# Predictions of a model fitted to DFT for materials that may not exist (not first-principles results)

Q: What does ML-r2SCAN+rVV10 give for the ZrC (100)–1L-MoSi2N4 interface?
A: The unrelaxed W_sep is 0.39 J/m².

Task: estimate the ML model of the study of a defect (r2SCAN, against HSE06's band edges, with one trapped carrier's self-interaction removed) result for V on Zr's site in PbZrO3 [Pbam] (remark: further charges may be stable).
Answer: defect formation energy E_f (E_F at midgap, most favorable chemical potentials) 0.55 eV